Estimates from a network trained on simulations for known or invented materials (not simulated directly):

We ran ML-r2SCAN+rVV10 with HSE06 band edges on P2/c InNbO4(110) on Pca21 HfO2(110) and found that its valence band offset ΔE_v (positive if lower in the substrate) is -0.39 eV.